# Predictions of a model fitted to DFT

Calculations on the cubic AgMn(100) surface (space group Pm-3m) with ML-RPBE yield a RPBE adsorption energy of O of -0.58 eV.
With ML-r2SCAN+rVV10, we obtain for Rb2AgTaTe4 (space group Fddd) a predicted bandgap of 1.56 eV.
Calculations on trigonal Cr2NiPbO8 (space group P-3m1) with ML-r²SCAN yield an electron effective mass of 3.4 m0.
Calculations on RbMn14MoF36 (space group P21/c) with ML-r2SCAN+U yield a bulk elastic modulus of 76 GPa.